BaO2 (001)/CaCN2 (11-20) heterojunction / ML-r2SCAN+rVV10 with HSE06 band edges / valence-band edge of BaO2 above that of CaCN2: -0.5 eV
ZnF2 (101) deposited on K2PtS2 (001), fit 3 / ML-r2SCAN+rVV10 (remark: this method failed a lab check) / ideal work of separation: 0.4 J/m2